junction between KNbO3 and PbZrO3, (001) orientation, at the in-plane lattice constant of SrTiO3 by an ML model of a dielectric-dependent hybrid with spin–orbit coupling (remark: this method failed a lab check) => electron barrier from the first layer into the second 1.19 eV
Hf4AlC2Sb [C2/m] by ML-r2SCAN => mean linear thermal expansion at 300 K 7.4 ppm/K
Zr24Ta8O68 glass by ML-r²SCAN+rVV10 (remark: a learned potential made the glass) => density 6.26 g/cm³
trigonal Ba3SeS2 [P-3m1, trigonal] by ML-r²SCAN and r²SCAN+rVV10 => electronic permittivity 4.55
Fm-3m YSe(100) on P21/c Ba3As14(010) by ML-r²SCAN+rVV10 with HSE06 band edges (remark: this method failed a lab check) => electron barrier 0.65 eV
rhombohedral BaTiO3 (11-20)/rhombohedral Sb2Te3 (0001) junction by ML-r²SCAN+rVV10 with HSE06 band edges => valence offset (film less substrate) -2.30 eV
Zn43.9La4.9O51.2 glass by ML-r2SCAN (remark: a learned potential made the glass) => static dielectric constant 14.0
Y5Si3–ZnSe (001) interface by ML-r2SCAN => interface energy -1.43 J/m²